Estimated by a model fitted to DFT

With ML-predicted HSE06, we obtain for Al substituting for Si paired with an O_i interstitial in alpha-quartz SiO2 (space group P3221) a binding energy (attraction positive) for Al_Si(0) + O_i(+1) → Al_Si–O_i(+1) of 1.71 eV. Calculations on the Ga_Hf-La_Hf complex in Hf0.5Zr0.5O2 in hafnia's polar orthorhombic form, with Hf and Zr in alternate (001) planes with ML-estimated HSE06 yield a neutral-state association energy of 1.11 eV. Calculations on Mo at a site normally held by Hf as a nearest neighbour of the Y-on-Hf substitution in monoclinic HfO2 (space group P21/c) with ML-estimated HSE06 yield a complex binding energy for total charge 0 of 0.31 eV. With surrogate HSE06, we obtain for the 1NN complex of substitutional Sc on the Zn site with S substituting for Te in ZnTe (space group F-43m) an association energy for S_Te(0) + Sc_Zn(-1) → S_Te–Sc_Zn(-1) of 0.42 eV. Calculations on Mo on Ga's site next to a vacancy of O in monoclinic Ga2O3 with estimated HSE06 yield a fixed-charge binding energy (q = +3) of -0.64 eV. With estimated HSE06, we obtain for a nearest-neighbor pair of a beryllium interstitial and a Mg_Zn substitution in InGaZnO4 (space group P2/m) (an ordered alloy) a stabilization energy of the pair in Mg_Zn(0) + Be_i(+2) → Mg_Zn–Be_i(+2) of 0 eV. With ML-estimated HSE06, we obtain for the nearest-neighbour configuration of one S atom in place of a host As atom and one Al atom in place of a host In atom in In0.5Ga0.5As, with In and Ga in alternate (001) planes (the real alloy is mostly random) a binding energy (positive if they attract) (Al_In(0) + S_As(+1) → Al_In–S_As(+1)) of -0.09 eV. With ML-HSE06, we obtain for substitutional As on the Ge site in the first coordination shell of Te substituting for Ge in diamond-cubic Ge (space group Fd-3m) a pair binding energy (As_Ge(+1) + Te_Ge(+2) + e⁻ → As_Ge–Te_Ge(+2)) of -0.25 eV. Calculations on interstitial H adjacent to the Mo_Be substitutional defect in wurtzite BeO (space group P63mc) with surrogate HSE06 yield a pair binding energy at total charge +1 of 2.24 eV. Calculations on boron replacing a gallium atom next to a Zr_Ga substitution in wurtzite GaN with ML-HSE06 yield a neutral-state association energy of 0.16 eV. With ML-estimated HSE06, we obtain for the first-neighbour pair formed by Ge at a site normally held by C and substitutional Be on the Si site in 4H-SiC (space group P63mc) a binding energy (positive if they attract) (between neutral defects) of 2.21 eV. With estimated HSE06, we obtain for the Sb_Sn substitutional defect paired with C occupying one O site at nearest-neighbour distance in rutile SnO2 (space group P42/mnm) a binding energy (positive if they attract) (C_O(+6) + Sb_Sn(+1) → C_O–Sb_Sn(+7)) of -2.09 eV. With surrogate HSE06, we obtain for the Mg_Si-Sr_Si complex in β-Si3N4 a binding energy (attraction positive) for Mg_Si(-2) + Sr_Si(-2) → Mg_Si–Sr_Si(-4) of -1.81 eV. Calculations on C at a site normally held by Si with an extra K atom between lattice sites as its nearest neighbour in diamond cubic Si (space group Fd-3m) with surrogate HSE06 yield a pair binding energy (C_Si(0) + K_i(+1) + 2 e⁻ → C_Si–K_i(-1)) of -0.13 eV. Calculations on the Ba-on-Zr substitution directly beside the Na_i defect in monoclinic ZrO2 with ML-estimated HSE06 yield a binding energy for E_F pinned at the conduction band's bottom of 0.48 eV. Calculations on F replacing an O atom paired with Sn in place of one Y atom in bixbyite Y2O3 with estimated HSE06 yield a binding energy for E_F pinned at mid-gap of -0.13 eV. Calculations on Ga substituting for O paired with the Ge_In substitutional defect at nearest-neighbour distance in bixbyite In2O3 (space group Ia-3) with surrogate HSE06 yield an energy gain upon Ga_O(0) + Ge_In(+1) → Ga_O–Ge_In(+1) of 1.15 eV. Calculations on Sn at a site normally held by Al next to the Br-on-O substitution in α-Al2O3 with estimated HSE06 yield a binding energy (positive if they attract) (Br_O(-1) + Sn_Al(-1) → Br_O–Sn_Al(-2)) of 0.89 eV. Calculations on substitutional S on the O sublattice next to W at a Si site in sinoite (Si2N2O) with surrogate HSE06 yield a binding energy of the complex formed via S_O(0) + W_Si(-1) → S_O–W_Si(-1) of 0.99 eV. Calculations on the B_Sr-Re_Ti complex in tetragonal SrTiO3 with estimated HSE06 yield a binding energy (positive if they attract) (B_Sr(-1) + Re_Ti(-1) → B_Sr–Re_Ti(-2)) of 0.52 eV. With estimated HSE06, we obtain for the Zr-on-Ti substitution in the first coordination shell of a single F atom replacing O in anatase TiO2 an equilibrium binding energy at mid-gap of -0.09 eV. Calculations on Sr at a site normally held by W immediately neighbouring Li substituting for W in bulk 2H-WSe2 with ML-predicted HSE06 yield a stabilization energy of the pair in Li_W(-1) + Sr_W(-1) → Li_W–Sr_W(-2) of 1.74 eV. With ML-predicted HSE06, we obtain for Mg substituting for O directly beside Zn substituting for Mg in rock-salt MgO a pair binding energy (Mg_O(+2) + Zn_Mg(0) → Mg_O–Zn_Mg(+2)) of 1.47 eV. Calculations on an interstitial Sn atom immediately neighbouring the K_Sn substitutional defect in alpha-SnO with ML-predicted HSE06 yield a binding energy of the complex formed via K_Sn(-1) + Sn_i(+2) → K_Sn–Sn_i(+1) of 0.79 eV.